Estimated by a model fitted to DFT

Within ML-estimated HSE06, C on Zr's site next to Ni on Zr's site in monoclinic ZrO2 (space group P21/c) (remark: shallow levels aren't counted) is found to have a (0/-) acceptor level above the valence band of 1.67 eV. A complex of W at the Hf position and Y at the Hf position in ferroelectric orthorhombic HfO2 was studied in estimated HSE06 (remark: shallow levels aren't counted), where its (+/0) donor level above the valence band equals 3.18 eV. Na on Si's site next to interstitial Cu in alpha-quartz SiO2 (space group P3221) was studied in ML-predicted HSE06 (remark: shallow levels aren't counted), where its (-/2-) double acceptor level above the valence band equals 4.12 eV. A complex of Si at the Al position and a vanadium interstitial defect in α-Al2O3 was studied in ML-predicted HSE06 (remark: shallow levels aren't counted), where its (0/-) acceptor level above the valence band equals 6.65 eV. A complex of Be at the Ga position and the N self-interstitial in wurtzite GaN (space group P6_3mc) was studied in estimated HSE06 (remark: shallow levels aren't counted), where its (0/-) acceptor level above the valence band equals 2.65 eV. A complex of Br at the O position and Mo at the Zn position in wurtzite ZnO was studied in surrogate HSE06 (remark: shallow levels aren't counted), where its (3+/2+) triple donor level above the valence band equals 1.27 eV. A complex of Zn at the Ca position and Zr at the Ca position in fluorite CaF2 was studied in estimated HSE06 (remark: shallow levels aren't counted), where its (0/-) acceptor level above the valence band equals 8.19 eV. A complex of I at the N position and O at the N position in β-Si3N4 was studied in ML-HSE06 (remark: shallow levels aren't counted), where its (-/3-) transition level above the valence band equals 5.16 eV. Within estimated HSE06, a complex of Sn at the C position and a H interstitial defect in 3C-SiC (remark: shallow levels aren't counted) is found to have a (2+/+) double donor level above the valence band of 0.11 eV. Within ML-predicted HSE06, a complex of Ca at the Sc position and F at the O position in C-type Sc2O3 (remark: shallow levels aren't counted) is found to have a (-/2-) double acceptor level above the valence band of 5.67 eV.